These calculated values have been blurred a little, so none is exact

Compound; Case; Method; (+1/0) level measured from the valence band maximum [eV]
wurtzite AlN; Hf_Al substitution next to sulfur on the nitrogen site; approximate HSE06; 4.41